Machine-learning estimates, not calculations

[ML-r²SCAN+rVV10] NbGe2(10-10) on top of La4O4Se3(110) (remark: this method failed a lab check: work of separation): work of separation = 1.69 J/m²